# Learned estimates of DFT results for real and hypothetical materials

At the ML-r2SCAN with HSE06 band edges level, NbCr₂ on ZnSe(001) (remark: this method failed a lab check) shows a ΦBn of 1.2 eV.

According to ML-r2SCAN with HSE06 band edges, IrTe2 on AlGaN2(0001) (remark: this method failed a lab check) has a ΦBn of 1.3 eV.